| crystal | space group | functional | atomic volume [Å³ per atom] |
|---|---|---|---|
| Ta10 W1 | No. 12 | ML-r2SCAN meta-GGA | 17.9 |